The numbers that follow are not calculations or measurements: all are machine-learned estimates of what the specified method would give. Some random noise has been added.

The ML-hybrid DFT (HSE06) value of the association energy (isolated defects minus complex) for neutral defects for the complex formed by Bi substituting for O and Fe substituting for La (Bi_O–Fe_La) in rhombohedral LaAlO3 (#167) is 5.6 eV.
The binding energy for neutral defects (positive means attraction) for a Hf–Sc defect pair (Hf_i–Sc_i) in cubic O3Y2, according to ML-hybrid DFT (HSE06), is -0.54 eV.
At the ML-hybrid DFT (HSE06) level, the defect-defect binding energy for substitutional Sb on the S site and Ca occupying one Mo site in adjacent positions in the single-layer MoS2 lattice (remark: all defects neutral) is 0.38 eV.
According to ML-hybrid DFT (HSE06), the pair binding energy for neutral defects (positive means attraction) for Mo on Al's site next to Zr on Al's site in zinc-blende AlAs (F-43m) equals 0.5 eV.
Evaluating the work of separation for the interface between In (101) and Sr-terminated SrVO3 (001) (cubic perovskite type) containing a sheet density of 4.1e14 Mn atoms per cm² (remark: this method has passed no lab check, and failed one on pairs that react) with ML-r2SCAN+rVV10 gives about 1.0 J/m².
According to ML-DFT (r2SCAN), the dopant segregation energy (best interface site relative to the semiconductor interior, negative if the interface is preferred) for the Se_Si substitutional defect placed at the a-Y0.8Ta0.2O1.7-on-SiGe3 (001) interface (remark: an idealized interface; a learned potential made the glass) equals -1.9 eV.
For Br on Si's site next to Ti on Si's site in diamond cubic Si (Fd-3m), the binding energy (positive if they attract) (between neutral defects) expected from ML-hybrid DFT (HSE06) is 1.9 eV.
According to ML-hybrid DFT (HSE06), the binding energy (positive if they attract) (between neutral defects) for Si on S's site next to interstitial W in 2H-WS2 (P63/mmc) equals 2.7 eV.
If you need the binding energy (positive if they attract) (between neutral defects) for the tungsten–antimony complex (Wᵢ–Sb_O) in alpha-alumina (R3̄c), ML-hybrid DFT (HSE06) gives 4.74 eV.
